crystal, symmetry, functional, separation between the lowest conduction band and the next one of the same spin [eV]
Sr2CoPdO4, Pmn21, ML-r2SCAN+U, 0.0
Li2MnSn2S6, C2/m, ML-r2SCAN, 0.2
MgFe2(TeO4)2F2, P-1, ML-r2SCAN+U, 0.5
Mn2(PO4)3, C2/c, ML-r2SCAN+U, 0.0